Estimated by a model fitted to DFT

compound & theory & remark & result \\
\hline
Nb(110)/WO$_3$(001) interface & ML-r2SCAN+rVV10 & this method failed a lab check: a work of adhesion's change between two substrates & work of interfacial separation per unit area 2.69 J m⁻² \\
Ce(001) on ZrO2(111) (baddeleyite structure) & ML-r2SCAN+rVV10 & this method failed a lab check: a work of adhesion's change between two substrates & work of interfacial separation per unit area 1.81 J m⁻² \\
orthorhombic VB(010)/tetragonal InGaAs$_2$(001) [zincblende (100)] interface & ML-r2SCAN+rVV10 & this method failed a lab check: work of separation & interface separation energy 2.75 J m⁻² \\
tetragonal CuGaS$_2$(110)/cubic BN(110) interface & ML-r2SCAN+rVV10 & - & interface separation energy 0.75 J m⁻² \\